Machine-learning estimates for known or invented materials (not calculations)

ML-DFT-r2SCAN run on trigonal Y₃Ga₄Si₆ in P-3m1, no. 164 (remark: without LO-TO splitting) finished: top zone-centre optical mode = 368 cm-1
ML-HSE06 with spin-orbit coupling where it matters, averaged at 300 K, over all directions run on Sc2InN3 in C2/m finished: HSE06 mean hole effective mass mh* = 0.62 m_0
ML-DFT-r2SCAN run on tetragonal NaGaOS in P4/nmm, no. 129 finished: shear modulus = 27.5 GPa
ML-DFT-r2SCAN run on amorphous Mo₃₉Si₆₁ (remark: a learned potential made the glass) finished: E_form = -0.05 eV per atom
ML-DFT-r2SCAN run on NiSnS3 in P21/c, (10-1) surface finished: surface energy σ = 0.24 J m⁻²
ML-DFT-HSE06 run on Rb2TeMo2S2O8 in Cm finished: predicted E_gap = 2.63 eV
ML-r²SCAN+U run on rhombohedral Sr₃MnPdO₆ in R-3, no. 148 finished: mh = 6.9 m_0
ML-DFT-r2SCAN run on LaTa on amorphous Al2O3 with 4.5 O/nm² between them (remark: a learned potential made the glass) finished: unrelaxed Wad = 2.73 J m⁻²
ML-DFT-PBEsol run on tetragonal LaZnGe in I4₁md, no. 109, (310) surface plane finished: work function Φ = 3.59 eV
ML-DFT-r2SCAN run on orthorhombic EuPdTl₂ in Cmcm, no. 63, (001) surface plane finished: surface energy σ = 0.73 J m⁻²
ML-r²SCAN+rVV10 run on cubic C (111) covered by tetragonal PdHg (110) (remark: this method failed a lab check) finished: separation work = 2.87 J m⁻²
ML-DFT-r2SCAN run on monoclinic Sb₂P₉ in C2/c, no. 15 finished: electron effective mass m* = 0.70 m_0
ML-HSE06 + spin-orbit coupling run on Zn0.625Cd0.375Te/InAs0.875Sb0.125 on InAs(110) (remark: this method failed a lab check) finished: Ec(InAs₀.₈₇₅Sb₀.₁₂₅) - Ec(Zn₀.₆₂₅Cd₀.₃₇₅Te) = -1.35 eV
ML-DFT-r2SCAN run on amorphous Zr₀.₇₂Y₀.₂₈O₁.₈₆ (remark: a learned potential made the glass) finished: static k value = 22.6
ML-HSE06 with spin-orbit coupling run on orthorhombic Ag₂SnTe₂S in Cmc2₁, no. 36 finished: predicted E_gap = 0.49 eV
ML-PBEsol + spin-orbit coupling run on rhombohedral Ba₂FeAg in R3m, no. 160 finished: bulk resistivity at room temperature = 70 μΩ-cm